ordered AlSb0.75P0.25 (P-43m, #215)
functional: ML-r2SCAN+rVV10
mean lattice thermal conductivity with one isotope of each element at 300 K by the Boltzmann equation in r2SCAN: 38 W/(m K)

amorphous Sn19In14.7Zr2.1O64.2
functional: ML-r2SCAN+rVV10
remark: a learned potential made the glass
density: 6.6 g/cm³